formula & symmetry & theory & absorptive part of the interband relative permittivity at 3 eV \\
\hline
Sc4GeCSb & Cmcm & ML-r2SCAN & 12.6 \\
Ni3ZnGa & C2/m & ML-r2SCAN & 8.1 \\
BaAl11Si14Pt35 & R3 & ML-r2SCAN & 14.6 \\
Sc4InGe & P4/mcc & ML-r2SCAN & 9.4 \\